Estimates for ideal, clean interfaces

[ML-estimated r2SCAN+rVV10] TiSi(110) (Pnma) on Pd₅B₂(100) (C2/c): ideal work of separation (W_sep) = 3.2 J/m^2
[ML-estimated r2SCAN+rVV10] YP(100) (Fm3̄m) on Ru(0001) (P6₃/mmc): ideal work of separation (W_sep) = 2.6 J/m^2
[ML-estimated r2SCAN+rVV10] In(110) (I4/mmm) on MgPSe₃(0001) (R3̄) (remark: this method failed a lab check: work of separation): ideal work of separation (W_sep) = 0.3 J/m^2
[ML-estimated r2SCAN+rVV10] Si₂N₂O(010) (Cmc2₁) on Fe₂O₃(0001) (R3̄c): ideal work of separation (W_sep) = 2.5 J/m^2
[ML-estimated r2SCAN+rVV10] Zn(0001) on a SnO2-terminated BaSnO₃(001) substrate (remark: this method failed a lab check: a work of adhesion's change between two substrates): separation work = 1.1 J/m^2
[ML-estimated r2SCAN+rVV10] NbN(101̄0) (P6̄m2) on VRh₃(100) (Pm3̄m): ideal work of separation (W_sep) = 3.8 J/m^2
[ML-estimated r2SCAN+rVV10] Mo₅Ge₃(100) (I4/mcm) on LaSn₃(100) (Pm3̄m): ideal work of separation (W_sep) = 2.2 J/m^2
[ML-estimated r2SCAN+rVV10] TiTc(100) (Pm3̄m) on PdSb₂(111) (Pa3̄): ideal work of separation (W_sep) = 3.3 J/m^2
[ML-estimated r2SCAN+rVV10] ZnSnF₆(112̄0) (R3̄) on LuPO₄(110) (I4₁/amd): ideal work of separation (W_sep) = 1.1 J/m^2
[ML-estimated r2SCAN+rVV10] Hf₃Si₂(100) (P4/mbm) on NdSb(100) (Fm3̄m): ideal work of separation (W_sep) = 1.9 J/m^2
[ML-estimated r2SCAN+rVV10] ZrSi₂(010) (Cmcm) on BaTiF₆(101̄0) (R3̄m) (remark: this method failed a lab check: work of separation): ideal work of separation (W_sep) = 1.2 J/m^2
[ML-estimated r2SCAN+rVV10] Amm2 BaTiO3(010) on Fm-3m LiBr(100): ideal work of separation (W_sep) = 0.6 J/m^2
[ML-estimated r2SCAN+rVV10] Pnma SrRuO3(010) on P4/nmm Ba2OTe(001) (remark: this method failed a lab check: work of separation): ideal work of separation (W_sep) = 0.9 J/m^2
[ML-estimated r2SCAN+rVV10] WSi₂(001) (I4/mmm) on LaCuOS(001) (P4/nmm) (remark: this method failed a lab check: work of separation): ideal work of separation (W_sep) = 2.1 J/m^2
[ML-estimated r2SCAN+rVV10] P-62m Pt2Ge(10-10) on Pnnm CaBr2(100) (remark: this method failed a lab check: work of separation): ideal work of separation (W_sep) = 0.6 J/m^2
[ML-estimated r2SCAN+rVV10] R-3 NiTiO3(0001) on P42/nmc ZrO2(001): ideal work of separation (W_sep) = 1.2 J/m^2
[ML-estimated r2SCAN+rVV10] GaSb(110) (F4̄3m) on CoF₂(101) (P4₂/mnm): ideal work of separation (W_sep) = 0.6 J/m^2
[ML-estimated r2SCAN+rVV10] Pb(111) (Fm3̄m) on BaAg₂(011) (Imma): ideal work of separation (W_sep) = 1.1 J/m^2
[ML-estimated r2SCAN+rVV10] I4/mmm VNi3(001) on Pm-3m NdHg(100): ideal work of separation (W_sep) = 3.4 J/m^2
[ML-estimated r2SCAN+rVV10] HfIr₃(100) (Pm3̄m) on K₂Te(110) (Fm3̄m) (remark: this method failed a lab check: work of separation): ideal work of separation (W_sep) = 1.5 J/m^2
[ML-estimated r2SCAN+rVV10] Mg(0001) on a MgTiO₃(101̄4) substrate (remark: this method failed a lab check: a work of adhesion's change between two substrates): separation work = 0.9 J/m^2
[ML-estimated r2SCAN+rVV10] Imma Zn2SnO4(001) [spinel (100)] on I-4 ZnIn2Te4(100): ideal work of separation (W_sep) = 0.7 J/m^2
[ML-estimated r2SCAN+rVV10] Ca(111) on a baddeleyite-type HfO₂(001) substrate (remark: this method failed a lab check: a work of adhesion's change between two substrates): separation work = 1.7 J/m^2
[ML-estimated r2SCAN+rVV10] Pmn21 Cu2ZnSiS4(110) on Fddd Ag2SO4(001): ideal work of separation (W_sep) = 0.7 J/m^2
[ML-estimated r2SCAN+rVV10] Pd₃S(111) (Cmcm) on Ti₂AlC(0001) (P6₃/mmc): ideal work of separation (W_sep) = 4.4 J/m^2
[ML-estimated r2SCAN+rVV10] Co₂Al₉(001) (P2₁/c) on AlTi₄N₃(0001) (P6₃/mmc): ideal work of separation (W_sep) = 4.2 J/m^2
[ML-estimated r2SCAN+rVV10] Re(0001) on NiGe(210) (MnP structure) (remark: this method has passed no lab check, and failed one on pairs that react): separation work = 3.2 J/m^2
[ML-estimated r2SCAN+rVV10] Pmmn TaNi3(001) on Im-3m Li(110): ideal work of separation (W_sep) = 2.4 J/m^2
[ML-estimated r2SCAN+rVV10] ZrB₂(0001) (P6/mmm) on Ti₂C(111) (Fd3̄m): ideal work of separation (W_sep) = 9.1 J/m^2
[ML-estimated r2SCAN+rVV10] SrRuO₃(010) (Pnma) on Sr₃V₂O₈(011̄2) (R3̄m) (remark: this method failed a lab check: work of separation): ideal work of separation (W_sep) = 1 J/m^2
[ML-estimated r2SCAN+rVV10] K₂HgO₂(001) (I4/mmm) on ThOSe(001) (P4/nmm): ideal work of separation (W_sep) = 0.3 J/m^2
[ML-estimated r2SCAN+rVV10] P6222 NbGe2(10-10) on Fm-3m PaN(100): ideal work of separation (W_sep) = 2.5 J/m^2